Rough figures, taken from calculations and perturbed at random

At the approximate HSE06 level, the Ca–Sc complex (Ca_Ga–Sc_Ga) in hexagonal GaN shows an association energy (isolated defects minus complex) for Ca_Ga^• + Sc_Ga^× ⇌ (Ca_Ga–Sc_Ga)^• of 0.07 eV.
According to approximate HSE06, the La–Si complex (La_Hf–Si_Hf) in monoclinic ordered Hf0.5Zr0.5O2 (Pc) (alloy in an ordered configuration) (remark: La_Hf–Si_Hf(-1) can rearrange into a lower defect) has an association energy (isolated defects minus complex) for La_Hf′ + Si_Hf^× ⇌ (La_Hf–Si_Hf)′ of 0.28 eV.
According to approximate HSE06, Ba on Hf's site next to a vacancy of O in monoclinic HfO2 (P21/c) (remark: the host may rearrange around Ba_Hf–v_O(+2); a lower state of Ba_Hf–v_O(+2) may be missing; the host may rearrange around Ba_Hf(0)) has an association energy (isolated defects minus complex) for Ba_Hf^× + Va_O^•• ⇌ (Ba_Hf–Va_O)^•• of 1.96 eV.
At the approximate HSE06 level, the Si–Si complex (Si_Al–Si_Al) in zinc blende AlAs shows an association energy (isolated defects minus complex) for Si_Al^• + Si_Al^• + 2 e⁻ ⇌ (Si_Al–Si_Al)^× of 0.49 eV.
According to approximate HSE06, the Al–H complex (Al_Sc–H_i) in cubic Sc2O3 has an association energy (isolated defects minus complex) for Al_Sc^× + H_i^• ⇌ (Al_Sc–H_i)^• of 0.19 eV.
At the approximate HSE06 level, the C–O complex (C_N–O_N) in beta-Si3N4 (remark: the host may rearrange around O_N(0)) shows an association energy (isolated defects minus complex) for neutral defects of 3.1 eV.
At the approximate HSE06 level, the Al–N complex (Al_B–N_B) in h-BN (P63/mmc) shows an association energy (isolated defects minus complex) for Al_B^× + N_B^• ⇌ (Al_B–N_B)^• of 0.57 eV.
At the approximate HSE06 level, the Ga–H complex (Ga_Si–H_i) in c-Si shows an association energy (isolated defects minus complex) for Ga_Si′ + H_i^• ⇌ (Ga_Si–H_i)^× of 1.13 eV.